Learned estimates of DFT results for real and hypothetical materials (not calculations):

Calculations on monoclinic RhCo15C16 (Cm, No. 8) with ML-DFT (r2SCAN) yield a shear modulus μ of 128 GPa. With ML-DFT (r2SCAN), we obtain for the monoclinic Tb2MgGe2 (1 0 -1) surface (C2/m, No. 12) a surface energy of 1.13 J m-2. Calculations on amorphous Sb19Ge24Ga9S48 with ML-r²SCAN+rVV10 (remark: a learned potential made the glass) yield a modulus of elasticity in tension of 32.9 GPa. With ML-DFT (r2SCAN), we obtain for Y3GaSi3 (P-421m) an incompressibility of 88 GPa.